Estimated by a model fitted to DFT

At the ML-r2SCAN+rVV10 level, Cd(0001) on NbB(010) (CrB structure) (remark: this method has passed no lab check, and failed one on pairs that react) shows a work of separation of 2.62 J/m2.

According to ML-r2SCAN+rVV10, Im-3m Fe(110) on Fm-3m LiF(100) (remark: this method failed a lab check: work of separation) has a work of separation of 0.29 J/m2.

At the ML-r2SCAN+rVV10 level, Pm-3m HoRh(111) on P63mc MoN(10-10) shows a work of separation of 3.31 J/m2.

According to ML-r2SCAN+rVV10, triclinic CaGe₂O₅(100) covered by body-centered cubic W(110) (remark: this method failed a lab check: work of separation) has a work of separation of 2.15 J/m2.

At the ML-r2SCAN+rVV10 level, Fm-3m Pt(100) on Cc Cu2SiSe3(010) (remark: this method failed a lab check: work of separation) shows a work of separation of 2.54 J/m2.

At the ML-r2SCAN+rVV10 level, cubic ScNiBi(110) covered by trigonal SnS₂(0001) shows a work of separation of 0.98 J/m2.

According to ML-r2SCAN+rVV10, the Ga(010)–MoO₂(100) (tugarinovite structure) interface (remark: this method has passed no lab check, and failed one on pairs that react) has a work of separation of 1.37 J/m2.

According to ML-r2SCAN+rVV10, tetragonal GeO₂(110) covered by rhombohedral BaTiO₃(112̄0) has a work of separation of 0.9 J/m2.

According to ML-r2SCAN+rVV10, Hf(0001) on YVO4(110) (zircon structure) (remark: this method failed a lab check: a work of adhesion's change between two substrates) has a work of separation of 2.6 J/m2.

According to ML-r2SCAN+rVV10, rhombohedral NaInS₂(101̄4) covered by CsCl-type TiRe(100) (remark: this method failed a lab check: work of separation) has a work of separation of 2.16 J/m2.

At the ML-r2SCAN+rVV10 level, rhombohedral RbHoO₂(101̄1) covered by TaN(101̄1) [P6̄m2] (remark: this method failed a lab check: work of separation) shows a work of separation of 0.86 J/m2.

At the ML-r2SCAN+rVV10 level, hexagonal Co(0001) covered by cubic ScAl₃(100) shows a work of separation of 3.82 J/m2.

According to ML-r2SCAN+rVV10, P6/mmm YGa2(10-11) on Pnnm InS(010) (remark: this method failed a lab check: work of separation) has a work of separation of 1.58 J/m2.

According to ML-r2SCAN+rVV10, δ-TaNi₃(010) covered by hexagonal YCu₅(112̄1) has a work of separation of 4.37 J/m2.

At the ML-r2SCAN+rVV10 level, the Cd(0001)–SrO(001) (rock salt structure) interface (remark: this method failed a lab check: a work of adhesion's change between two substrates) shows a work of separation of 0.72 J/m2.

At the ML-r2SCAN+rVV10 level, R-3m HgIn(01-12) on Fm-3m BaO(100) (remark: this method failed a lab check: work of separation) shows a work of separation of 0.76 J/m2.

According to ML-r2SCAN+rVV10, WC-type ZrTe(101̄1) covered by hexagonal Zr(0001) has a work of separation of 2.75 J/m2.

At the ML-r2SCAN+rVV10 level, orthorhombic CrSBr(001) covered by orthorhombic AuSn₄(010) (remark: this method failed a lab check: work of separation) shows a work of separation of 0.23 J/m2.

At the ML-r2SCAN+rVV10 level, rhombohedral perovskite LaCuO₃(011̄2) covered by tetragonal InBi(001) shows a work of separation of 1.74 J/m2.

According to ML-r2SCAN+rVV10, Im-3m Nb(110) on Pnnm PtO2(100) (remark: this method failed a lab check: work of separation) has a work of separation of 5.59 J/m2.

According to ML-r2SCAN+rVV10, R-3m PtCoO2(0001) on P6/mmm SrPd5(0001) has a work of separation of 4.54 J/m2.

At the ML-r2SCAN+rVV10 level, tetragonal BaO₂(001) covered by cubic TiPtGe(100) shows a work of separation of 0.94 J/m2.

At the ML-r2SCAN+rVV10 level, cubic PdCu₃(100) covered by cubic HfB₁₂(100) shows a work of separation of 3.96 J/m2.

At the ML-r2SCAN+rVV10 level, cubic PdCu₃(100) covered by pyrochlore Bi₂Ru₂O₇(100) shows a work of separation of 1.74 J/m2.

According to ML-r2SCAN+rVV10, stannite-type Ag₂ZnSnS₄(001) covered by monoclinic ZrTe₃(001) (remark: this method failed a lab check: work of separation) has a work of separation of 0.46 J/m2.

According to ML-r2SCAN+rVV10, hexagonal ZrB₂(0001) covered by cubic Ni₃Ge(111) has a work of separation of 4.74 J/m2.

At the ML-r2SCAN+rVV10 level, tetragonal BaSe₃(101) covered by cubic ZrRu(110) (remark: this method failed a lab check: work of separation) shows a work of separation of 2.83 J/m2.

According to ML-r2SCAN+rVV10, β-DyH₂(111) covered by hexagonal YB₂(101̄1) has a work of separation of 1.76 J/m2.

According to ML-r2SCAN+rVV10, P4/nmm Ba2OTe(001) on I-42d SiO2(001) has a work of separation of 1.67 J/m2.

At the ML-r2SCAN+rVV10 level, hexagonal Ti(0001) covered by Chevrel-phase Mo₃Te₄(101̄1) shows a work of separation of 2.48 J/m2.

At the ML-r2SCAN+rVV10 level, orthorhombic SrCaGe(100) covered by orthorhombic Hf₃AlN(010) (remark: this method failed a lab check: work of separation) shows a work of separation of 1.64 J/m2.

At the ML-r2SCAN+rVV10 level, Im-3m Cr(100) on Fm-3m PbF2(111) (remark: this method failed a lab check: work of separation) shows a work of separation of 1.07 J/m2.